Machine-learning estimates, not calculations

compound	system	method	result
monoclinic Ga2O3	Sc(Ga)-Nb(Ga)	ML-HSE	Eb (isolated defects minus complex) for EF at the CBM 0.12 eV
low quartz (SiO2)	H(i)-V(O)	estimated HSE	Eb (isolated defects minus complex) for (V(O)–H(i))^{+1} formed from V(O)^{0} + H(i)^{+1} 0.99 eV